Estimates from a network trained on simulations for real and hypothetical materials:

We ran ML-DFT-r2SCAN on Sc9Co8CdAl18 (C2/m) and found that its estimated band-gap energy is 0.0 eV.
When TiVSb (C2/m) is calculated with ML-DFT-r2SCAN, the estimated band-gap energy is 0.0 eV.
When Li2TlBi2F10 (P4/mbm) is calculated with ML-DFT-r2SCAN, the estimated band-gap energy is 2.1 eV.
When RbCu3Se3 (Pm-3n) is calculated with ML-DFT-r2SCAN, the estimated band-gap energy is 0.0 eV.
When Nb3Be3In2 (R3) is calculated with ML-DFT-r2SCAN, the estimated band-gap energy is 0.0 eV.
We ran ML-DFT-r2SCAN on Rb3ZrNb2O8 (P-3m1) and found that its estimated band-gap energy is 0.0 eV.
We ran ML-r²SCAN+U on Sb2VO5 (I-4) and found that its estimated band-gap energy is 1.7 eV.
We ran ML-r²SCAN+U on La2O2(O2) (C2/m) and found that its estimated band-gap energy is 3.9 eV.
We ran ML-DFT-r2SCAN on Y2CoGe4 (Amm2) and found that its estimated band-gap energy is 0.0 eV.
We ran ML-DFT-r2SCAN on MgTaTi9Co6 (P4/nmm) and found that its estimated band-gap energy is 0.0 eV.
We ran ML-DFT-r2SCAN on ZrAgAu (P-3m1) and found that its estimated band-gap energy is 0.0 eV.
We ran ML-DFT-PBEsol on Hf4Mg3Ta3Mn3Pd4 (I4/mmm) and found that its estimated band-gap energy is 0.0 eV.
We ran ML-DFT-r2SCAN on Na2In(HPO4)(PO4) (P21) and found that its estimated band-gap energy is 4.7 eV.
When Mn4GeBiW3O14 (Pbam) is calculated with ML-r²SCAN+U, the estimated band-gap energy is 1.6 eV.
When Sr2TePt3 (P312) is calculated with ML-DFT-r2SCAN, the estimated band-gap energy is 0.0 eV.
We ran ML-DFT-r2SCAN on Dy5Si3C (P63/mcm) (remark: 4f levels left out) and found that its estimated band-gap energy is 0.0 eV.
We ran ML-DFT-r2SCAN on ErNbSi (P4/nmm) (remark: 4f levels left out) and found that its estimated band-gap energy is 0.0 eV.
When Ru2MnPt (P4/mmm) is calculated with ML-DFT-r2SCAN, the estimated band-gap energy is 0.0 eV.
When La2MgIr2 (Immm) is calculated with ML-DFT-r2SCAN, the estimated band-gap energy is 0.0 eV.
We ran ML-DFT-r2SCAN on ZrPd9Ga2 (P4/mmm) and found that its estimated band-gap energy is 0.0 eV.
When SrCaSn2O6 (P4/mmm) is calculated with ML-r²SCAN0, the estimated band-gap energy is 4.9 eV.
We ran ML-DFT-PBEsol on Ba5Bi3 (P63/mcm) and found that its estimated band-gap energy is 0.0 eV.
We ran ML-DFT-r2SCAN on Sr2PtSn3 (Fmmm) and found that its estimated band-gap energy is 0.0 eV.
We ran ML-r²SCAN+rVV10 on Ta3VNiS4 (Im-3m) and found that its estimated band-gap energy is 0.0 eV.